{"formula": "alpha-elemental chromium", "case": "Hf as a dilute alloying solute", "xc": "ML-r²SCAN", "heat of solution ΔH_sol from the pure element [eV]": 1.4}
{"formula": "orthorhombic La5Sc2TiAg2S13", "sg": "Pnma", "xc": "ML-r²SCAN", "B0 [GPa]": 74}
{"formula": "glassy N:H (73 at.% N and 27 at.% H, ρ = 1.626 g/cm³)", "xc": "ML-r²SCAN+rVV10", "remark": "a learned potential made the glass", "formation energy [eV atom⁻¹]": -0.1}
{"formula": "tetragonal SrHo2PdO5", "sg": "P4/mbm", "xc": "ML-r²SCAN", "static relative permittivity": 25}